Crystal  Space group  System  Method  Remark  Valence band maximum below the vacuum level [eV]
orthorhombic Y₂BiInS₆  #73  (1 1 0) facet, from the bulk band edges  ML-HSE  -  6.34
orthorhombic Sn₂Se₃  #70  (0 1 0) facet, from the bulk band edges  ML-HSE  -  5.31
alpha-BiTaO₄  -  (0 1 1) facet, from the bulk band edges  ML-r²SCAN  -  6.24
trigonal Ga₉Sb₇Se₉  #156  (011̄2) facet, from the bulk band edges  ML-HSE  -  4.97
Sm2SiS2O6  P21  (104) surface, from the bulk band edges  ML-r²SCAN  4f levels left out  5.91
rhombohedral SnSeS  #160  (101̄1) facet, from the bulk band edges  ML-r2SCAN+rVV10  -  6.38
SrF4  C2/m  (001) surface, from the bulk band edges  ML-r²SCAN  -  9.03
triclinic Cd(H₂VO₃)₂·H₂O  #2  (0 1 0) facet, from the bulk band edges  ML-HSE  -  5.56
monoclinic Ba₂Sn(OH)₈  #14  (1 0 2) facet, from the bulk band edges  ML-HSE  -  6.54
monoclinic Ca₂SiS₄  #11  (0 0 1) facet, from the bulk band edges  ML-HSE  -  5.07
monoclinic Zn₂CrTaO₆  #14  (1 0 1̄) facet, from the bulk band edges  ML-r2SCAN+U  -  6.20
rhombohedral Sr₆NiZr(BO₃)₆  #148  (32̄1̄2) facet, from the bulk band edges  ML-HSE  -  6.97
rhombohedral GdOF  #166  (101̄1) facet, from the bulk band edges  ML-HSE  -  7.86
Tutton salt Tl₂Zn(SO₄)₂·6H₂O  -  (1 1 1̄) facet, from the bulk band edges  ML-r²SCAN  -  6.81
tetragonal H₂O  #141  (1 0 1) facet, from the bulk band edges  ML-HSE  -  8.77
orthorhombic ordered Ba₀.₂₅Sr₀.₇₅TiGe₃O₉  #21  (0 0 1) facet, from the bulk band edges  ML-r²SCAN  -  5.51
rhombohedral RhBr₃  #148  (101̄4) facet, from the bulk band edges  ML-HSE  -  7.26
Cu2As2O7  C2/m  (110) surface, from the bulk band edges  ML-r2SCAN+U  -  7.39
monoclinic Cs₂La₂CeO₆  #12  (4 0 1̄) facet, from the bulk band edges  ML-HSE  -  4.74
trigonal LaPtTaO₆  #149  (112̄2) facet, from the bulk band edges  ML-r²SCAN  -  6.29
orthorhombic Sn(OCP)F  #62  (0 0 1) facet, from the bulk band edges  ML-HSE  -  5.86
cubic SiC₄  #224  (1 1 1) facet, from the bulk band edges  ML-r²SCAN  -  7.07
Li2Ba2NpS5  C2/m  (31-1) surface, from the bulk band edges  ML-r2SCAN+rVV10  -  4.65
rhombohedral Bi₂Te₂S  #166  (0001) facet, from the bulk band edges  ML-HSE  -  5.32
LuBe9Al6F39  P-1  (013) surface, from the bulk band edges  ML-HSE  -  11.75
orthorhombic Ba₂SnTe₄  #40  (0 1 0) facet, from the bulk band edges  ML-r2SCAN+rVV10  -  4.28
Na4Ca2MgSi2N6  C2/m  (001) surface, from the bulk band edges  ML-r²SCAN  -  1.96
FeAsO4  Pnma  (100) surface, from the bulk band edges  ML-HSE  -  10.09
V2Si2Te13P2  P-1  (103) surface, from the bulk band edges  ML-r2SCAN+rVV10  -  4.99
orthorhombic Sr₂Nb₂O₇  #36  (1 0 0) facet, from the bulk band edges  ML-HSE  -  6.50
monoclinic Nd₂O₃  #12  (1 0 0) facet, from the bulk band edges  ML-r²SCAN  4f levels left out  5.25
tetragonal Zr₃Ni₄Bi₂Sb₂  #121  (1 0 2) facet, from the bulk band edges  ML-HSE  -  4.41